Estimates for ideal, clean interfaces

[ML-estimated r2SCAN+rVV10] Fm-3m Ir(110) on P4/mbm Nb3B2(110): W_sep = 5.59 J m-2
[ML-estimated r2SCAN+rVV10] P21/c La2Si2O7(001) on Pnma AlO2H(100): W_sep = 0.96 J m-2